Machine-learning estimates for materials that may not exist:

crystal  space group  functional  ideal solar cell efficiency for a 0.5 μm thick absorber with direct absorption only [%]
C8H12BiCu2Cl5Hf4  P-1  ML-r²SCAN shifted to the HSE06 gap with spin–orbit coupling  11.0
Fr4AtH4Br3Cl4  Cmm2  ML-r²SCAN shifted to the HSE06 gap with spin–orbit coupling  0.2
CsKTl2Te2  P-3m1  ML-r²SCAN+rVV10 shifted to the HSE06 gap  17.6
AcPO4  P21/m  ML-r²SCAN shifted to the HSE06 gap  0.0
Sr2Sb2O6(O2)  P2/c  ML-r²SCAN shifted to the HSE06 gap  0.6
Sr8Ca4Bi3P5  F222  ML-r²SCAN shifted to the HSE06 gap with spin–orbit coupling  24.9
F16H13ClO2Cr  I4_1/a  ML-r²SCAN+rVV10 shifted to the HSE06 gap  0.7
C10H11MnO3  P21/m  ML-r²SCAN+rVV10 shifted to the HSE06 gap  0.1